{"formula": "La3YCoC2S10", "sg": "P1, No. 1", "xc": "ML-DFT (r2SCAN)", "hole mass (along c) [m_e]": 4.0}
{"formula": "Zn3Mo9O16", "sg": "P-4m2, No. 115", "xc": "ML-r2SCAN+U and HSE06", "largest harvesting figure [GPa]": 0.14}
{"formula": "Sr13Ca3Be10In2Sb2", "sg": "P4/mmm, No. 123", "xc": "ML-DFT (r2SCAN)", "universal anisotropy index": 0.275}
{"formula": "Ba2NpTiO6", "sg": "Fm-3m", "xc": "ML-DFT (r2SCAN)", "distance to the next conduction band of its spin [eV]": 0.03}